Approximate values: calculated results with some random noise added.

As for GaSb (111)A (F$\bar{4}$3m) with a Ge$_{2}$Sb$_{2}$Te$_{5}$ (0001) (P$\bar{3}$m1) overlayer, the conduction offset (film less substrate) with approximate r2SCAN+rVV10 with HSE06 band edges comes out at about -0.81 eV.
Note that the approximate r2SCAN+rVV10 unrelaxed work of separation for a Td-MoTe$_{2}$ contact to ML HfSe$_{2}$ is 0.19 J/m².
Turning to vacancy-mediated vanadium diffusion on the platinum sublattice in Pt (remark: In r2SCAN the guest polarises the host, so that the supercell has 14 Bohr magnetons at the lowest form, and 4 at the saddle), the approximate r²SCAN migration barrier (in all three dimensions) amounts to 1.18 eV.
Q: What is the approximate r2SCAN+rVV10 with HSE06 band edges valence offset (film less substrate) for RbErS$_{2}$ (0001) (R$\bar{3}$m) with a SrZn$_{2}$As$_{2}$ (0001) (P$\bar{3}$m1) overlayer (remark: 4f levels left out)? A: about -1.05 eV.
We report the approximate HSE06 (VASP, unrelaxed, k points: 4) shift of the electron barrier for the As_Si defect at film site 8 of Si/a-Ti$_{0.62}$Si$_{0.38}$ interface sample 1 (coordination environment: 6 Ti, 2 Si) as -0.22 eV.
For P-3m1 Ge2Sb2Te5(0001) on P-3m1 CaCd2As2(0001), approximate r2SCAN+rVV10 with HSE06 band edges gives the valence offset (film less substrate) as about -0.02 eV.
We consider Rh in Ru at 900 K, for which the approximate r²SCAN free energy of segregation to grain boundaries is -0.08 eV.
Estimated vacancy formation energy for diffusion of the In$_\text{Mo}$-Vac$_\text{Mo}$ complex in Mo (approximate r²SCAN): 3.20 eV.
Entry for P for Si in plane 5 (site 1, with 4 Si as neighbours) at a contact of amorphous Ti0.33Si0.67 on Si, sample 1: approximate r2SCAN (VASP, relaxed, force limit: 0.01) shift of the electron barrier = -1.0 eV.
Entry for S-doped Ag at 500 K: approximate r²SCAN free energy of segregation to grain boundaries = -0.68 eV.
The value we adopt for the approximate r²SCAN transition level above valence band (-4/-5) of hafnium-site titanium complexed with a hafnium vacancy defect (TiHf–VHf) in o-HfO$_{2}$ (Pca2$_{1}$, orthorhombic) (remark: Ti_Hf–v_Hf(-4) may not be converged; Ti_Hf–v_Hf(-5) may not be converged; Ti_Hf–v_Hf can rearrange into a lower defect) is about 4.54 eV.
The transition level above valence band (-4/-6) for hafnium-site tin complexed with a hafnium vacancy defect (SnHf–VHf) in monoclinic HfO$_{2}$ (remark: Sn_Hf–v_Hf(-4) may not be converged; some electrons of Sn_Hf–v_Hf(-6) may be the host's own; Sn_Hf–v_Hf(-6) may not be converged; Sn_Hf–v_Hf can rearrange into a lower defect; the host may rearrange around Sn_Hf–v_Hf(-6)), according to approximate PBE0, is 5.42 eV.
For a system consisting of the Si$_{0.75}$Ge$_{0.25}$/Si(001) heterostructure with an interfacial Ge or Si atom replaced by Te (1.69×10¹⁴ per cm²) (remark: the alloy is an ordered stand-in), the approximate HSE06 segregation energy (from the interior of Si0.75Ge0.25) is -0.01 eV.
Checked the approximate r2SCAN+rVV10 work of separation for a film of PtCoO$_{2}$ (01$\bar{1}$2) (R$\bar{3}$m) on HoS (100) (Fm$\bar{3}$m) and got 2.09 J/m².
For Si_Ga or Si_In at the In$_{0.5}$Ga$_{0.5}$P/GaAs(001) interface (0.78×10¹⁴ per cm²), the segregation energy (from the interior of GaAs) at the approximate r²SCAN level of theory is about -0.06 eV.
If approximate HSE06 is used for zinc-site copper complexed with oxygen-site nitrogen (CuZn–NO) in ZnO, the resulting transition level above valence band (+2/0) is 0.55 eV.
Applied to the junction between HgMgTe (68.75% Hg) and CdTe (substrate: Hg$_{0.6875}$Mg$_{0.3125}$Te(001)), approximate HSE06 + spin-orbit coupling gives the electron barrier from the first layer into the second as about 0.48 eV.
[approximate r²SCAN] The upper bound on the migration barrier (in all three dimensions) for C migration by the vacancy mechanism in Ga2O3 (C2/m, β-phase, on O's site, paired with a vacancy of O, charge 0) is about 2.75 eV.
